Properties predicted by machine learning for known or invented materials (not first-principles results):

[ML-r2SCAN+rVV10 shifted to the HSE06 gap] C8H12B2N4O5 in P21212: long-wavelength birefringence = 0.20
[ML-r²SCAN] tetragonal Ti2Ag2Al in P42/mnm, No. 136: fraction of daylight transmitted by a 10-nm-thick film = 22 %
[ML-r²SCAN] tetragonal Ti3VMo4 in P4/mmm, No. 123: relative change in magnetic moment per unit volumetric strain, (dM/M)/(dV/V) = 9.3
[ML-r²SCAN] orthorhombic NdNiIn4 in Cmcm, No. 63: reflectivity at 550 nm = 60 %
[ML-r²SCAN] cubic Na4Al3Ge3O12I in P-43n, No. 218, at 300 kelvin: lattice component of thermal diffusivity = 1.5 mm²/s
[ML-r2SCAN with spin–orbit coupling] orthorhombic TlAuUSe3 in Cmcm, No. 63: spin-splitting energy ΔE (CB) = 0 meV
[ML-r2SCAN+rVV10] Pd (001) coating on rock salt-structured TaN (001) (remark: this method failed a lab check): W_adh (upper limit 2 × metal surface energy) = 3.9 J/m²
[ML-r2SCAN+rVV10] monoclinic BaMnCuTe3 in P21/m, No. 11: cohesion energy = 3.7 eV atom⁻¹